Learned estimates of DFT results for real and hypothetical materials:

Crystal & Space group & Theory & Visible transmittance T_vis at a film thickness of 10 nm [%] \\
\hline
LaCoGe2 & Cmcm & ML-r2SCAN & 32.4 \\
Fe2SiNiSn3Ge & P4/nmm & ML-r2SCAN & 17.1 \\